Sb(0001) on YTaO4(010) (M′-fergusonite structure)
functional: ML-r2SCAN+rVV10 with HSE06 band edges
n-type Schottky barrier height: 1.5 eV

CuAu(101) on B-type pentoxide-type Nb2O5(110)
functional: ML-r2SCAN+rVV10 with HSE06 band edges
n-type Schottky barrier height: 1.4 eV

TiN(001) on andalusite-type Al2SiO5(001)
functional: ML-r2SCAN+rVV10 with HSE06 band edges
n-type Schottky barrier height: 2.5 eV

NiAl(110) on GeO2(100) (rutile type)
functional: ML-r2SCAN+rVV10 with HSE06 band edges
n-type Schottky barrier height: 0.0 eV